ML-HSE06 predicts that Ag on Ge's site in GeS2 in P63/mmc (remark: further charges may be stable) has a transition level above valence band (0/-1) of 0.82 eV. ML-HSE06 gives manganese incorporated on the scandium sublattice (Mn$_\text{Sc}$) in Sc$_2$O$_3$ in Ia$\bar{3}$, no. 206 (remark: further charges may be stable) a transition level above valence band (0/-1) of 2.98 eV.